# A fitted model's guesses for known or invented materials (not simulated directly)

Task: estimate the ML-r2SCAN+rVV10 with HSE06 band edges result for single-layer ZrS3 on a VS2 electrode (remark: this method failed a lab check).
Answer: electron barrier 0.95 eV

Task: estimate the ML-r2SCAN+rVV10 with HSE06 band edges result for single-layer PtSe2 on a Cu3Au(111) electrode (remark: this method failed a lab check).
Answer: electron barrier 0.87 eV

Q: What does ML-r2SCAN+rVV10 with HSE06 band edges give for single-layer SnS on a NbC(100) electrode (remark: this method failed a lab check)?
A: The electron barrier is 0.60 eV.

Task: estimate the ML-r2SCAN+rVV10 with HSE06 band edges result for single-layer HfSe2 on a Pt(110) electrode (remark: this method failed a lab check).
Answer: electron barrier 0.45 eV

Task: estimate the ML-r2SCAN+rVV10 with HSE06 band edges result for monolayer arsenene on Ru(10-11) (remark: this method failed a lab check).
Answer: electron barrier 0.92 eV

Task: estimate the ML-r2SCAN+rVV10 with HSE06 band edges result for single-layer MoSi2N4 on an Al(110) electrode (remark: this method failed a lab check).
Answer: electron barrier 0.23 eV

Task: estimate the ML-r2SCAN+rVV10 with HSE06 band edges result for single-layer InSe on a HfSiS electrode (remark: this method failed a lab check).
Answer: electron barrier 0.63 eV

Task: estimate the ML-r2SCAN+rVV10 with HSE06 band edges result for single-layer PtSe2 on a Ru(10-11) electrode (remark: this method failed a lab check).
Answer: electron barrier 1.23 eV